Estimates, from a fitted model

Columns: ML-estimated modulus of compression [GPa]; ML-estimated maximum zone-centre phonon frequency [cm⁻¹]; ML-estimated heat of formation [eV/atom]
Al0.6Pt3.4: 264, 270, -0.40
zirconium tin sulfide (ZrSnS): 110, 300, -1.26
K6AlRe3O15: 32.7, 1000, -2.11
zirconium copper fluoride (ZrCuF6) (P-1, triclinic): 11.8, 670, -3.20
PAsS: 14.0, 500, -0.18
cerium magnesium beryllium hydride (CeMg1.9Be0.1H7): 54, 1800, -0.44
LiTi4 intermetallic: 82, 320, 0.04
V4Ir2O: 268, 460, -0.91
F6FeRu: 20.3, 600, -2.18
La2H8S3O16: 50, 2700, -1.87
P2LaCRh2: 146, 730, -0.86
Co3Sn2I6O20: 42.5, 810, -0.82
tin oxide (Sn3O5): 73, 730, -1.78
AlPO5: 32.0, 1200, -2.75
Li2.397Mn0.588O3.99F0.01 (Fd-3m, cubic): 66, 830, -1.68
potassium sodium zinc selenide (KNaZnSe2): 27.3, 250, -1.18
Ca3Mg3Ge6PtO20: 118, 900, -2.37
zinc osmium oxide (Zn2Os2O7): 194, 720, -1.34
LiBiNCl3O3: 24.1, 1300, -0.94
Ba3MoNb0.97Ta0.03O8.5: 69, 920, -2.96
Sr4RuI3F9: 37.1, 530, -3.11
hafnium arsenide (Hf3As4): 122, 250, -1.03
Cu0.9Ni0.1 intermetallic: 145, 260, -0.01
Na2Zn2B12S21: 34.1, 880, -0.67